ML estimates for possibly hypothetical materials.

When non-crystalline Fe57Mo27Zr5P11 is calculated with ML-DFT-r2SCAN (remark: a learned potential made the glass; the modulus is about 15% above a fully relaxed glass's), the elastic modulus is 148 GPa.